Approximate values from a learned model for known or invented materials (not calculations):

Calculations on the (001) face of Li₂CdGeSe₄ in I4̄2m (from the bulk band edges) with ML-DFT (r2SCAN) yield an IP of 5.1 eV.